Rough figures, taken from calculations and perturbed at random.

Going by approximate DFT-r2SCAN, the upper bound on the migration barrier (in all three dimensions) for interstitial Ni (Ni<sub>i</sub>) diffusion in GaN (P6<sub>3</sub>mc, #186, wurtzite, 2+ charge state, unpaired electrons: 2) should be 1.54 eV.
Evaluating the binding energy (positive if they attract) (Ca_Zr(0) + Ga_Zr(-1) → Ca_Zr–Ga_Zr(-1)) for the Ca-Ga pair (Ca<sub>Zr</sub>–Ga<sub>Zr</sub>) in m-ZrO<sub>2</sub> (remark: the host may rearrange around Ca_Zr–Ga_Zr(-1); the host may rearrange around Ca_Zr(0)) with approximate DFT-HSE06 gives about 1.1 eV.
The predicted partition energy (inside In0.5Al0.5As less inside InP) for Be_Al or Be_In at the In<sub>0.5</sub>Al<sub>0.5</sub>As/InP(001) interface (1.43×10¹⁴ cm⁻²), using approximate DFT-HSE06, is about -0.16 eV.
System: the Ga-on-Si substitution with 6 Ti and 3 Si neighbours in the film of the a-Ti<sub>0.50</sub>Si<sub>0.50</sub>-on-Si contact (site 5, sample 2); functional: approximate HSE06 + spin-orbit coupling; segregation energy from the bulk: about -0.8 eV.
The approximate DFT-HSE06 value of the binding energy (positive if they attract) (between neutral defects) for the C-C pair (C<sub>As</sub>–C<sub>As</sub>) in cubic BAs (F-43m, #216) is about 0.3 eV.
Q: What is the approximate DFT-r2SCAN solute-vacancy binding energy (positive if they attract) for Nb migration by the vacancy mechanism in Al (Fm-3m, fcc, on Al's site, paired with a vacancy of Al)? A: 0.23 eV.
Modelling Fe in place of Al or Ga at the interface of Al0.25Ga0.75As on GaAs(001) (1.56×10¹⁴ per cm²) with approximate DFT-HSE06, one finds that the segregation energy (from the interior of GaAs) is about 0.0 eV.
Within approximate DFT-HSE06, the binding energy (positive if they attract) (Fermi level at mid-gap) for the Y-vacancy pair (Y<sub>Sn</sub>–V<sub>O</sub>) in alpha-SnO (remark: Y_Sn–v_O(+1) has rearranged away from the named sites) comes to about -0.20 eV.
For the conduction offset (film less substrate) of trigonal BaMg<sub>2</sub>As<sub>2</sub>(0001) grown on tetragonal Ga<sub>2</sub>AsP(100) [zincblende (110)], approximate r²SCAN+rVV10 with HSE06 band edges yields -0.01 eV.
What does approximate r²SCAN+rVV10 with HSE06 band edges give for the electron barrier from the lower sheet into the upper of a ZrSeS/MoTeS van der Waals heterostructure? about -0.1 eV.
For migration of the Re<sub>Ti</sub>–V<sub>Ti</sub> pair in Ti (P6<sub>3</sub>/mmc, #194, hcp), approximate DFT-r2SCAN gives the activation energy of diffusion as 2.8 eV.
The entry for the N-H pair (N<sub>O</sub>–H<sub>i</sub>) in m-ZrO<sub>2</sub> records the approximate DFT-HSE06 metastable transition level above valence band (+2/+1) as about 1.8 eV.
For the GaSb/In<sub>0.625</sub>Al<sub>0.375</sub>P<sub>0.375</sub>Sb<sub>0.625</sub> heterojunction, (001) orientation, at the in-plane lattice constant of GaSb, the approximate HSE06 + spin-orbit coupling hole barrier from the first layer into the second is 0.24 eV.
When NbIr3 on ZnO(0001) (remark: this method failed its lab check) is treated with approximate r²SCAN with HSE06 band edges, the hole barrier is 2.66 eV.
For reference, the approximate DFT-HSE06 binding energy (positive if they attract) (Al_Hf(0) + Mg_Hf(0) → Al_Hf–Mg_Hf(0)) for the Al-Mg pair (Al<sub>Hf</sub>–Mg<sub>Hf</sub>) in ferroelectric orthorhombic HfO<sub>2</sub> (remark: the host may rearrange around Al_Hf–Mg_Hf(0); the host may rearrange around Mg_Hf(0)) is 1.64 eV.
The approximate DFT-HSE06 result for the binding energy (positive if they attract) (Fermi level at the valence band's top) of the Si-H pair (Si<sub>Ge</sub>–H<sub>i</sub>) in Ge-I is about -0.15 eV.
